Surrogate-model predictions

## beta-Si3N4, Ba replacing a Si atom next to a Ti_Si substitution
ML-estimated HSE06 results
charge-neutral pair binding energy: 0.78 eV

## tetragonal SnO, complex of Cl occupying one O site and N at a site normally held by O at nearest-neighbour separation
ML-predicted HSE06 results
binding energy of the 0 complex: 0.35 eV

## C (Fd-3m), one O atom in place of a host C atom with the Ba_C substitutional defect as its nearest neighbour
surrogate HSE06 results
pair binding energy (Ba_C(+1) + O_C(+1) → Ba_C–O_C(+2)): 4.69 eV

## monoclinic ZrO2, Sc substituting for Zr next to an O atom at an interstitial site
ML-predicted HSE06 results
Fermi-level-dependent binding energy at mid-gap: -0.07 eV